Machine-learning estimates, not calculations

Q: What does ML-estimated hybrid DFT (HSE06) give for the Vac_O-Sr_Al associate in corundum (Al2O3) (remark: shallow levels aren't counted)?
A: The E(+1/0) - E_VBM is 4.29 eV.

Task: estimate the ML-DFT (r2SCAN) result for Vac_Ti-mediated Te_Ti diffusion in TiN.
Answer: migration barrier 4.02 eV

Task: estimate the estimated hybrid DFT (HSE06) result for the Te_O-Mo_Sn associate in alpha-SnO.
Answer: binding energy of the complex (Mo_Sn^{+2} + Te_O^{0} -> (Mo_Sn-Te_O)^{+2}, positive means attraction) 0.14 eV

Q: What does ML-hybrid DFT (HSE06) give for the Ga_i-Ga_i associate in β-Ga2O3?
A: The binding energy of the complex (Ga_i^{+1} + Ga_i^{+1} -> (Ga_i-Ga_i)^{+2}, positive means attraction) is 0.38 eV.

Q: What does estimated hybrid DFT (HSE06) give for the Te_O-C_O associate in zircon-type HfSiO4?
A: The binding energy of the complex (C_O^{+6} + Te_O^{0} -> (C_O-Te_O)^{+6}, positive means attraction) is 2.06 eV.

Q: What does estimated hybrid DFT (HSE06) give for the Zn_Si-Ag_Si associate in Si?
A: The binding energy of the complex (Ag_Si^{+1} + Zn_Si^{0} -> (Ag_Si-Zn_Si)^{+1}, positive means attraction) is 1.73 eV.

Task: estimate the estimated hybrid DFT (HSE06) result for the Mo_Ga-C_P associate in GaP.
Answer: binding energy of the complex (neutral defects, positive means attraction) 1.79 eV

Q: What does estimated hybrid DFT (HSE06) give for the Mo_Ge-As_Ge associate in tetragonal GeO2?
A: The binding energy of the complex (As_Ge^{-1} + Mo_Ge^{0} -> (As_Ge-Mo_Ge)^{-1}, positive means attraction) is 0.43 eV.

Task: estimate the ML-predicted hybrid DFT (HSE06) result for Cl on C's site next to N on C's site in 4H-SiC in P63mc (remark: shallow levels aren't counted).
Answer: E(+3/+2) - E_VBM 1.57 eV

Q: What does ML-predicted DFT (r2SCAN) give for N_i diffusion in trigonal SiO2 in No. 154 (α-quartz, neutral charge state)?
A: The migration barrier is 1.35 eV.

Q: What does ML-estimated hybrid DFT (HSE06) give for N on Ge's site next to interstitial N in diamond-cubic Ge in Fd-3m?
A: The binding energy of the complex (N_Ge^{0} + N_i^{0} -> (N_Ge-N_i)^{0}, positive means attraction) is 2.08 eV.

Q: What does ML-DFT (r2SCAN) give for Zr_i diffusion in GaSb (neutral charge state)?
A: The migration barrier is 1.34 eV.

Q: What does ML-predicted hybrid DFT (HSE06) give for the O_i-B_C associate in cubic diamond (C) (remark: shallow levels aren't counted)?
A: The E(-1/-3) - E_VBM is 5.12 eV.

Task: estimate the ML-predicted DFT (r2SCAN) result for Vac_B-mediated La_B diffusion in cubic BN in No. 216 (zinc-blende, 3- charge state).
Answer: migration barrier 3.89 eV

Task: estimate the surrogate hybrid DFT (HSE06) result for the Na_i-La_Hf associate in monoclinic HfZrO4 in No. 7 (alloy with ordered site occupancy).
Answer: binding energy of the complex (neutral defects, positive means attraction) 4.87 eV

Q: What does surrogate hybrid DFT (HSE06) give for the Ta_Y-Ge_Y associate in bixbyite Y2O3?
A: The binding energy of the complex (Ge_Y^{+1} + Ta_Y^{+2} -> (Ge_Y-Ta_Y)^{+3}, positive means attraction) is 0.11 eV.

Task: estimate the ML-estimated hybrid DFT (HSE06) result for the Zr_Ti-Y_Ti associate in anatase TiO2 (remark: shallow levels aren't counted).
Answer: E(+1/0) - E_VBM 0.89 eV

Q: What does ML-predicted hybrid DFT (HSE06) give for the C_i-Ga_P associate in InP?
A: The binding energy of the complex (Ga_P^{-1} + C_i^{0} -> (Ga_P-C_i)^{-1}, positive means attraction) is 1.13 eV.

Task: estimate the ML-predicted hybrid DFT (HSE06) result for the Sr_Zr-Nb_Si associate in zircon-type ZrSiO4.
Answer: binding energy of the complex (Nb_Si^{+1} + Sr_Zr^{-2} -> (Nb_Si-Sr_Zr)^{-1}, positive means attraction) 0.81 eV

Q: What does ML-estimated hybrid DFT (HSE06) give for the Y_Si-Te_N associate in beta-Si3N4 in No. 176 (remark: shallow levels aren't counted)?
A: The E(+3/+2) - E_VBM is 0.39 eV.

Task: estimate the estimated hybrid DFT (HSE06) result for the N_i-Br_O associate in MgO.
Answer: binding energy of the complex (neutral defects, positive means attraction) 3.93 eV

Q: What does estimated hybrid DFT (HSE06) give for the F_As-Al_B associate in zinc-blende BAs (remark: shallow levels aren't counted)?
A: The acceptor ionization energy (0/-1) is 1.36 eV.

Task: estimate the ML-estimated hybrid DFT (HSE06) result for the Ga_i-Na_Ga associate in GaN (remark: shallow levels aren't counted).
Answer: E(+2/+1) - E_VBM 0.1 eV

Q: What does ML-estimated DFT (r2SCAN) give for Vac_W-mediated Ge_W diffusion in W?
A: The migration barrier is 2.17 eV.

Q: What does estimated hybrid DFT (HSE06) give for the Ni_i-Cr_i associate in GaAs (remark: shallow levels aren't counted)?
A: The E(+2/+1) - E_VBM is 0.14 eV.

Task: estimate the ML-estimated DFT (r2SCAN) result for Vac_Te-mediated Br_Te diffusion in CdTe (3+ charge state).
Answer: migration barrier 1.14 eV

Q: What does ML-hybrid DFT (HSE06) give for the Fe_i-Ba_Ge associate in zinc-blende SiGe in No. 216 (alloy with ordered site occupancy) (remark: shallow levels aren't counted)?
A: The E(+2/+1) - E_VBM is 0.07 eV.

Q: What does surrogate hybrid DFT (HSE06) give for the Mg_Si-B_Si associate in orthorhombic Si2N2O in No. 36?
A: The binding energy of the complex (B_Si^{-1} + Mg_Si^{-1} -> (B_Si-Mg_Si)^{-2}, positive means attraction) is 0.11 eV.

Task: estimate the estimated DFT (r2SCAN) result for Vac_C-mediated Zr_C diffusion in cubic TaC in No. 225 (rock-salt).
Answer: migration barrier 4.49 eV

Q: What does estimated hybrid DFT (HSE06) give for the Re_Al-Ge_Al associate in AlN (remark: shallow levels aren't counted)?
A: The E(+2/+1) - E_VBM is 2.78 eV.

Task: estimate the ML-predicted hybrid DFT (HSE06) result for the I_O-Al_Cu associate in cubic Cu2O in No. 224.
Answer: binding energy of the complex (Al_Cu^{+1} + I_O^{-1} -> (Al_Cu-I_O)^{0}, positive means attraction) 0.92 eV

Q: What does surrogate hybrid DFT (HSE06) give for the Sn_W-N_Se associate in 2H-WSe2?
A: The binding energy of the complex (neutral defects, positive means attraction) is 0.13 eV.